Rough figures, taken from calculations and perturbed at random

formula  space group  case  theory  remark  result
quartz (SiO2)  P3221  complex formed by substitutional C on the O site and interstitial Cu  approximate HSE  C_O–Cu_i(+3) may not be converged; the host may rearrange around C_O–Cu_i(+3)  binding energy (positive if they attract) (Fermi level at the valence band's top) -3.02 eV
A-La2O3  -  complex formed by substitutional N on the O site and substitutional Y on the La site  approximate HSE  the host may rearrange around N_O–Y_La(+4); N_O(+4) may not be converged  binding energy (positive if they attract) (N_O(+4) + Y_La(0) → N_O–Y_La(+4)) 0.65 eV
ZnO  -  complex formed by substitutional Si on the Zn site and a missing Zn atom  approximate HSE  -  binding energy (positive if they attract) (Si_Zn(+2) + v_Zn(-2) → Si_Zn–v_Zn(0)) 1.99 eV
InP  -  complex formed by substitutional Be on the In site and substitutional Zn on the In site  approximate HSE  the host may rearrange around Be_In–Zn_In(0)  binding energy (positive if they attract) (Fermi level at the valence band's top) 0.42 eV
InGaZnO4  P2/m  F on O's site next to W on In's site, an ordered alloy  approximate HSE  F_O–W_In(+4) may not be converged; W_In(+3) may not be converged  binding energy (positive if they attract) (F_O(+1) + W_In(+3) → F_O–W_In(+4)) -1.18 eV
m-ZrO2  -  complex formed by substitutional Nb on the Zr site and substitutional Si on the Zr site  approximate HSE  -  binding energy (positive if they attract) (Nb_Zr(+1) + Si_Zr(0) → Nb_Zr–Si_Zr(+1)) 0.55 eV
HfZrO4  Pc  complex formed by substitutional Al on the Zr site and substitutional Sc on the Hf site, modeled as an ordered alloy  approximate HSE  Al_Zr–Sc_Hf can rearrange into a lower defect  binding energy (positive if they attract) (Al_Zr(-1) + Sc_Hf(-1) → Al_Zr–Sc_Hf(-2)) -0.25 eV
MgO  -  complex formed by substitutional Al on the Mg site and substitutional B on the Mg site  approximate HSE  Al_Mg–B_Mg(-3) can rearrange into a lower defect; Al_Mg–B_Mg(-3) has rearranged away from the named sites; the host may rearrange around Al_Mg–B_Mg(-3); some electrons of Al_Mg–B_Mg(-3) may be the host's own; Al_Mg–B_Mg can rearrange into a lower defect; some electrons of B_Mg(-2) may be the host's own  binding energy (positive if they attract) (Al_Mg(+1) + B_Mg(-2) + 2 e⁻ → Al_Mg–B_Mg(-3)) 2.22 eV
h-BN  -  complex formed by substitutional C on the N site and substitutional Si on the B site  approximate HSE  -  binding energy (positive if they attract) (between neutral defects) 2.26 eV
monoclinic Ga2O3  -  complex formed by substitutional Be on the Ga site and a missing Ga atom  approximate HSE  Be_Ga–v_Ga can rearrange into a lower defect; the host may rearrange around v_Ga(-2); v_Ga can rearrange into a lower defect  binding energy (positive if they attract) (Be_Ga(-1) + v_Ga(-2) → Be_Ga–v_Ga(-3)) -0.44 eV
4H-SiC  -  complex formed by interstitial F and interstitial O  approximate HSE  -  binding energy (positive if they attract) (between neutral defects) 1.99 eV
ZnSe  -  complex formed by substitutional In on the Zn site and a missing Se atom  approximate HSE  -  binding energy (positive if they attract) (In_Zn(+1) + v_Se(0) → In_Zn–v_Se(+1)) 0.96 eV